These calculated values have been blurred a little, so none is exact

ferroelectric orthorhombic hafnia, hydrogen in an interstitial position paired with hydrogen in an interstitial position (H_i–H_i); approximate HSE; binding energy (positive if they attract) (H_i(-1) + H_i(-1) → H_i–H_i(-2)) 0.25 eV
In2O3 (indium(III) oxide) (Ia-3), migration of the Ga_In–V_In pair, bixbyite, q=-3; approximate HSE; migration barrier (in all three dimensions) 1.26 eV
w-aluminum nitride, lithium-on-aluminum substitution paired with a zinc-on-aluminum substitution (Li_Al–Zn_Al); approximate HSE; transition level above valence band (+1/0) 0.37 eV
cubic aluminum arsenide, beryllium-on-aluminum substitution paired with an arsenic-site vacancy (Be_Al–V_As); approximate HSE; transition level above valence band (+2/0) 0.53 eV
2H-tungsten diselenide, rhenium-on-tungsten substitution (Re_W); approximate HSE (remark: the donor level of Re_W is probably too deep); transition level above valence band (+1/0) 1.24 eV
GaAs (gallium arsenide) (F-43m), diffusion of interstitial hafnium, zinc-blende, q=+2, unpaired electrons: 2; approximate HSE (remark: The search reached its limit of time before it had tried every likely hop, so a lower path is likelier than usual; If the spin changes on the way, to 0 unpaired electrons, the barrier in r2SCAN could be as low as 0.98 eV; If the spin changes on the way, to 0 unpaired electrons, the barrier in HSE06 could be as low as 1.01 eV); migration barrier (in all three dimensions) 2.1 eV
ZnS (F-43m), Li migration by the interstitial mechanism, zinc-blende, charge +1; approximate r²SCAN; migration barrier (in all three dimensions) 0.31 eV
molybdenite (molybdenum disulphide) (P6_3/mmc), molybdenum-site vacancy (V_Mo); approximate HSE (remark: v_Mo(-3) may not be converged); transition level above valence band (-2/-3) 1.41 eV
C (Fd-3m), Ge on C's site next to O on C's site; approximate HSE; binding energy (positive if they attract) (Fermi level at the valence band's top) 1.99 eV
hexagonal gallium nitride, calcium-on-gallium substitution paired with a phosphorus-on-nitrogen substitution (Ca_Ga–P_N); approximate HSE (remark: Ca_Ga–P_N(+5) can rearrange into a lower defect; Ca_Ga–P_N(+5) may not be converged; Ca_Ga–P_N can rearrange into a lower defect); binding energy (positive if they attract) (Ca_Ga(+1) + P_N(+1) + 3 h⁺ → Ca_Ga–P_N(+5)) 3.06 eV
BeO (P63mc), Pd migration by the interstitial mechanism, wurtzite, charge +2; approximate r²SCAN; migration barrier (in all three dimensions) 1.1 eV
HfZrO4 (HZO) (Pc), yttrium-on-hafnium substitution (Y_Hf), an ordered alloy; approximate HSE; transition level above valence band (0/-1) 0.27 eV
alpha-quartz SiO2 (P3221), Hf on Si's site next to interstitial F; approximate HSE (remark: the host may rearrange around Hf_Si–F_i(0); Hf_Si–F_i can rearrange into a lower defect; F_i can rearrange into a lower defect); binding energy (positive if they attract) (Hf_Si(0) + F_i(0) → Hf_Si–F_i(0)) 0.48 eV
C-type yttria, germanium-on-yttrium substitution paired with a silicon-on-yttrium substitution (Ge_Y–Si_Y); approximate HSE (remark: the host may rearrange around Ge_Y–Si_Y(+4)); transition level below conduction band (+4/+3) 5.37 eV
periclase (magnesium oxide), fluorine-on-oxygen substitution paired with a titanium-on-magnesium substitution (F_O–Ti_Mg); approximate HSE; transition level above valence band (+3/+2) 2.18 eV
alpha-aluminum oxide, carbon-on-aluminum substitution paired with a silicon-on-aluminum substitution (C_Al–Si_Al); approximate HSE; transition level below conduction band (+2/+1) 3.47 eV